tetragonal Lu4Se7 [#115], neutral Se-site vacancy, selenium-rich environment / ML-r2SCAN / E_form: 0.65 eV
tetragonal Bi2AuPr [#129], neutral Pr-site vacancy, praseodymium-rich environment / ML-r2SCAN / E_form: 3.87 eV
monoclinic V7RhCa12O32 [#8], neutral O-site vacancy, oxygen-rich environment / ML-r2SCAN / E_form: 1.22 eV
cubic Hf6MgN8 [#225], neutral N-site vacancy, nitrogen-rich environment / ML-r2SCAN / E_form: 4.00 eV